Estimated by a model fitted to DFT

alpha-quartz GeO2 (P3121), Li on Ge's site next to Mg on Ge's site | surrogate hybrid DFT (HSE06) (remark: shallow levels aren't counted) | acceptor ionization energy (0/1-) 1.91 eV